Calculated results with some random noise added

approximate HSE06 hybrid DFT run on ferroelectric orthorhombic HfO2, C–Si defect pair (C_O–Si_Hf) finished: complex binding energy (> 0 is attractive) for (C_O–Si_Hf)²⁺ formed from C_O²⁺ + Si_Hf⁰ = 2.96 eV